Task: estimate the ML-r2SCAN result for trigonal AgFeTiO6 [P-31c, no. 163].
Answer: E_f -1.49 eV/atom

Task: estimate the ML-r2SCAN result for the monoclinic ScSi4B18C(001) surface [C2/m, no. 12].
Answer: E_vac − E_VBM 4.83 eV

Q: What does ML-HSE06 give for an I dopant on a Te site (I_Te) in orthorhombic SrB2Te4 [Cccm, no. 66] (remark: further charges may be stable)?
A: The donor level (+1/0) above Ev is 1.24 eV.

Task: estimate the ML-HSE06 result for half-Heusler TiRhBi.
Answer: clamped-ion dielectric permittivity ε(∞) 17.8

Task: estimate the ML-HSE06 result for Ga4Hf3Sn2O16 [P-3m1].
Answer: predicted bandgap 4.05 eV

Task: estimate the ML-r2SCAN+rVV10 result for a-P0.83La0.17O2.33 (remark: a learned potential made the glass).
Answer: mass density (ρ) 3.15 g/cm³

Q: What does ML-r2SCAN give for tetragonal BaCd2InSn [P4/nmm, no. 129]?
A: The unscreened plasma frequency is 4.14 eV.

Q: What does ML-r2SCAN+U give for the tetragonal Bi2NiO4(001) surface [P4_2/ncm, no. 138] (from the bulk band edges)?
A: The E_vac − E_VBM is 4.62 eV.

Task: estimate the ML-r2SCAN+rVV10 result for a-Ga17Ge5S51Te27 (remark: a learned potential made the glass).
Answer: energy of formation -0.31 eV/atom

Q: What does ML-r2SCAN give for orthorhombic Ca2MnP2 [Ibam, no. 72]?
A: The hole effective mass mp* is 1.59 m_e.

Q: What does an ML model of a dielectric-dependent hybrid + spin-orbit coupling give for the NaNb0.25Ta0.75O3/Ca0.5Ba0.5TiO3 heterojunction on a (001) LaGaO3 substrate (remark: this method failed a lab check)?
A: The band offset VBM(NaTa0.75Nb0.25O3) − VBM(Ba0.5Ca0.5TiO3) is -0.49 eV.

Q: What does ML-HSE06 + spin-orbit coupling give for Hg0.5625Mg0.4375S/Zn0.0625Mg0.9375S0.75Se0.25 on In0.375Al0.625As(001) (remark: this method failed a lab check)?
A: The band offset CBM(Zn0.0625Mg0.9375S0.75Se0.25) − CBM(Hg0.5625Mg0.4375S) is 1.54 eV.

Q: What does ML-r2SCAN+rVV10 give for a-B0.43Y0.29Si0.2Hf0.08O1.64 (remark: a learned potential made the glass)?
A: The mass density (ρ) is 3.88 g/cm³.

Q: What does ML-HSE06 give for Se vacancy in SnTe2Se6 [C2/m] (remark: further charges may be stable)?
A: The acceptor level (0/-1) above Ev is 0.55 eV.

Task: estimate the ML-HSE06 result for the cubic Rb3BiO3(100) surface [P2_13, no. 198] (from the bulk band edges).
Answer: E_vac − E_VBM 4.04 eV

Task: estimate the ML-HSE06 result for the rhombohedral Y2Lu2Mn3V6O24(2-1-16) surface [R3, no. 146] (from the bulk band edges).
Answer: E_vac − E_VBM 7.10 eV

Q: What does ML-r2SCAN with HSE06 band edges give for a Mg interstitial (Mg_i) in cubic magnesium phosphide (optimal growth conditions for forming the defect) (remark: further charges may be stable)?
A: The formation energy (EF = Eg/2) is -0.49 eV.

Q: What does ML-HSE06 + spin-orbit coupling give for the Mg0.9375Zn0.0625S/Al0.625Ga0.375As0.5P0.5 heterojunction on a (001) AlAs0.625P0.375 substrate (remark: this method failed a lab check)?
A: The band offset VBM(Zn0.0625Mg0.9375S) − VBM(Al0.625Ga0.375As0.5P0.5) is -2.03 eV.

Task: estimate the ML-r2SCAN result for Y5Si3/SiGe(100).
Answer: specific interface energy γi 0.11 J m⁻²

Task: estimate the ML-r2SCAN result for CdZr on amorphous HfSiO4 (remark: a learned potential made the glass; this method failed a lab check).
Answer: effective gate work function φm,eff 3.89 eV

Q: What does ML-r2SCAN+rVV10 with HSE06 band edges give for the Co(10-10)/monolayer h-BN junction (remark: this method failed a lab check)?
A: The Schottky barrier Φn is 2.43 eV.

Q: What does ML-r2SCAN+rVV10 give for orthorhombic KLa2Ti6Bi10 [Fmmm, no. 69]?
A: The incompressibility is 41.8 GPa.

Q: What does ML-r2SCAN give for the (10-14) surface of Pd6Pt19Cu7 [R32]?
A: The specific surface energy is 1.84 J m⁻².

Task: estimate the ML-r2SCAN+rVV10 result for tetragonal ordered Mg0.5Hg0.25Cd0.25S [I-4, no. 82] (remark: without LO-TO splitting).
Answer: highest-frequency Γ mode without LO–TO splitting 350 cm-1